Estimates, from a fitted model

Columns: ML-estimated formation enthalpy [eV/atom]; ML-estimated Young's modulus [GPa]; ML-estimated linear thermal expansivity [ppm/°C]; ML-estimated room-temperature thermal conductivity [W/m·K]; ML-estimated modulus of compression [GPa]
Ba3Sb2S6 | -1.5 40.4 15 0.94 31.1
K3YH6 (space group P21/c) | -0.42 34.7 24 3.04 21.2
Sc2MnSi2O8 | -3.3 195 6.0 4.05 165
CuY2SrO5 | -3.1 171 10 2.77 133
Re6Eu2Te11 (space group #167) | -0.46 50 11 1.52 39.6
TbCs2O3 (space group #15) | -2.5 50 18 1.30 47.7
Cd4V4BaGeO17 | -2.2 95 7.5 1.59 91
Ni9Hf2I | -0.42 179 12 14.4 150